{"compound": "Ge2TeS", "space_group": "P21/m", "method": "ML-GW (G0W0@r2SCAN)", "estimated band gap Eg [eV]": 0.96}
{"compound": "In0.75Ga0.25As0.8125P0.1875/ZnSe0.1875Te0.8125 on ZnTe(001)", "method": "ML-HSE06 + SOC", "remark": "this method failed a lab check", "valence band offset of In₀.₇₅Ga₀.₂₅As₀.₈₁₂₅P₀.₁₈₇₅ with respect to ZnSe₀.₁₈₇₅Te₀.₈₁₂₅ [eV]": 0.17}
{"compound": "Th₂In₂Au", "space_group": "P4/mbm, No. 127", "method": "ML-r²SCAN", "formation enthalpy [eV/atom]": -0.52}
{"compound": "SrBi₂O₄(100)/SrSn(010) interface", "method": "ML-r2SCAN+rVV10", "remark": "this method failed a lab check", "interfacial work of separation [J/m²]": 0.60}
{"compound": "Na₂PbGeS₄", "space_group": "Ama2, No. 40", "method": "ML-r²SCAN", "static εr": 23.5}
{"compound": "Pd₂Si", "space_group": "Pnma, No. 62", "system": "one silicon and one palladium atom with their lattice sites swapped, charge: 0", "method": "ML-r²SCAN", "energy cost of swapping two nearby atoms [eV]": 2.69}
{"compound": "Li₆TmGe₂Te₂Se₆", "space_group": "P1̄, No. 2", "method": "ML-r2SCAN+rVV10", "effective mass of holes [m_0]": 1.44}
{"compound": "Ca₅AlTi₃TaGe₅O₂₅", "space_group": "P1̄, No. 2", "method": "ML-r²SCAN", "effective mass of holes [m_0]": 5.0}
{"compound": "Hf3Nb2Ni5Sb5", "space_group": "Imm2", "method": "ML-r²SCAN", "shear modulus μ [GPa]": 70}
{"compound": "V₃GaH₂", "space_group": "Ama2, No. 40", "method": "ML-r²SCAN", "electron-phonon resistivity at 300 K [μΩ-cm]": 34.9}
{"compound": "ScO(OH)", "space_group": "P2₁/m, No. 11", "method": "ML-r²SCAN", "ion-clamped dielectric constant": 3.68}
{"compound": "Ba₃Pb₂ThO₉", "space_group": "P3̄m1, No. 164", "method": "ML-r²SCAN", "me* [m_0]": 0.34}
{"compound": "Sm(HCO2)3", "space_group": "R3m", "method": "ML-r²SCAN", "me* [m_0]": 1.37}
{"compound": "Cs₂VCd₃Te₄Se₂", "space_group": "C2, No. 5", "method": "ML-r2SCAN+rVV10", "effective mass of holes [m_0]": 2.79}
{"compound": "K3Mg2PaS6", "space_group": "C2/m", "system": "neutral S vacancy, S-rich", "method": "ML-r2SCAN+rVV10", "defect formation enthalpy ΔHf [eV]": 4.46}
{"compound": "PdCoO₂(011̄2) on a cubic GeTe(110) substrate", "method": "ML-r2SCAN+rVV10 with HSE06 band edges", "remark": "this method failed a lab check", "n-type Schottky barrier [eV]": 0.31}
{"compound": "Si2SeO3", "space_group": "Cm", "system": "O vacancy", "method": "ML-r2SCAN+rVV10 with HSE06 band edges", "remark": "further charges may be stable", "charge-state transition level (1-/0) referenced to the VBM [eV]": 4.87}
{"compound": "amorphous Ni81Si15W4", "method": "ML-r²SCAN", "remark": "a learned potential made the glass", "mass density ρm [g cm⁻³]": 8.98}
{"compound": "Mn₅Te₆", "space_group": "P3̄1c, No. 163", "system": "(0001) surface", "method": "ML-r²SCAN", "work function [eV]": 4.99}
{"compound": "Ca₃Ag₃Ga₈", "space_group": "Immm, No. 71", "system": "(123) surface", "method": "ML-r²SCAN", "work function [eV]": 3.91}
{"compound": "amorphous Fe64B25Ga11", "method": "ML-r²SCAN", "remark": "a learned potential made the glass; the modulus is about 15% above a fully relaxed glass's", "elastic modulus (E) [GPa]": 170}
{"compound": "IrSn on Ge(001)", "method": "ML-r2SCAN with HSE06 band edges", "remark": "this method failed a lab check", "n-type Schottky barrier [eV]": 0.67}
{"compound": "Sn(100) on CuAlO2(01−12) (delafossite structure)", "method": "ML-r2SCAN+rVV10 with HSE06 band edges", "n-type Schottky barrier [eV]": 1.56}
{"compound": "Mg₀.₅₆₂₅Cd₀.₄₃₇₅S/MgSe interface on a (001) Zn₀.₅₇₅Cd₀.₄₂₅Se substrate", "method": "ML-HSE06 + SOC", "remark": "this method failed a lab check", "conduction band offset of MgSe with respect to Cd₀.₄₃₇₅Mg₀.₅₆₂₅S [eV]": 0.55}